Surrogate-model predictions

polar orthorhombic hafnium oxide [Pca2_1], titanium–tungsten defect pair (TiHf–WHf)
functional: surrogate HSE06
binding energy (positive if they attract) (between neutral defects): 0.13 eV